Please note that all values here are machine-learned estimates of the indicated method's results, not actual calculations or measurements. Some random noise has been added.

For the Co(0001)/Al-terminated V2AlC(0001) (211 MAX type) stack with Mn impurities at 9.9e14 cm⁻² between the layers (remark: this method has passed no lab check, and failed one on pairs that react), we find the surrogate r2SCAN+rVV10 film-substrate work of separation (including relaxation, with the impurity remaining on the surface where it is more stable) to be 3.40 J m-2.
Applied to Sc(0001) on In2O3(110) (bixbyite structure) with 2.8 atoms of O per square nanometre trapped beneath the film (remark: this method failed a lab check: a work of adhesion's change between two substrates), surrogate r2SCAN+rVV10 gives the relaxed separation work as about 5.6 J m-2.
Next is a film of Nb(110) on V2C(111) (ζ-Fe2N type) with a sheet density of 1.2e15 Al atoms per cm² at the interface (remark: this method has passed no lab check, and failed one on pairs that react), where surrogate r2SCAN+rVV10 puts the relaxed work of adhesion at 3.7 J m-2.
We consider the Al(111)/TaN(11-20) (ε-TaN structure) boundary decorated with Mn at a dose of 1.0e15 cm^-2 (remark: this method has passed no lab check, and failed one on pairs that react), for which the surrogate r2SCAN+rVV10 interfacial work of separation is 2.8 J m-2.
Going by surrogate r2SCAN+rVV10, the relaxed adhesion energy (work per area to split the interface, minimized over which surface keeps the impurity) for the Bi(0001)-on-Al2O3(0001) (corundum structure) interface carrying Cl impurities at 1.2e15 cm⁻² (remark: this method failed a lab check: a work of adhesion's change between two substrates) should be 0.9 J m-2.
Based on surrogate r2SCAN+rVV10, the relaxed separation work for the Cr(110)/SrF2(111) (fluorite type) interface with B at an areal density of 13.9 nm^-2 (remark: this method failed a lab check: a work of adhesion's change between two substrates) is estimated at 0.6 J m-2.
Using surrogate r2SCAN+rVV10, we find that the relaxed work of separation (impurity left on the energetically preferred surface) for a film of Ag(111) on B-terminated W2B(001) (CuAl2 type) with C at a coverage of 0.54 ML at the interface (remark: this method has passed no lab check, and failed one on pairs that react) is 1.7 J m-2.
Note on the interface between W(110) and LaAlO3(11-20) (rhombohedral perovskite type) containing 13.6 P atoms per square nanometre (remark: not checked against measurements): relaxed separation energy per unit area with surrogate r²SCAN is 0.05 J m-2.
Next is Fe(110) deposited over 7.2e14 N atoms per square centimetre on Al-terminated LiAlO2(101) (γ-LiAlO2 type) (remark: not checked against measurements), where surrogate r²SCAN puts the work of adhesion (energy per area to part the interface into relaxed surfaces, leaving the impurity where the energy is lower) at about 1.1 J m-2.
For Sn(100)/W-terminated W2B(001) (CuAl2 type) with a sheet density of 7.0e14 Zr atoms per cm² between film and substrate (remark: not checked against measurements), the relaxed separation work (lower of the values for leaving the impurity on the film or on the substrate) at the surrogate r²SCAN level of theory is 2.6 J m-2.
With exchange and correlation described by surrogate r2SCAN+rVV10, the interfacial work of separation (both surfaces relaxed, impurity retained by the one that binds it more strongly) for the Ni(111)/LaOBr(001) (matlockite type) stack with S at 0.40 monolayer coverage between the layers (remark: this method failed a lab check: a work of adhesion's change between two substrates) is 0.6 J m-2.
The surrogate r²SCAN functional places the relaxed film-substrate work of separation for the Pt3Sn(111)/CaF2(111) (fluorite type) interface with 7.9e14 atoms/cm² of S (remark: not checked against measurements) at 0.0 J m-2.
Q: What is the surrogate r2SCAN+rVV10 relaxed work of adhesion for the interface between Ag(001) and Mo2C(111) (ζ-Fe2N type) containing 11.2 H atoms per square nanometre (remark: this method has passed no lab check, and failed one on pairs that react)? A: 1.7 J m-2.
At the surrogate r2SCAN+rVV10 level, the relaxed film-substrate work of separation for Al3Sc(111) on AlF3(01-12) (rhombohedral trifluoride type) with a sheet density of 9.7e14 B atoms per cm² between them (remark: this method failed a lab check: a work of adhesion's change between two substrates) is 0.6 J m-2.
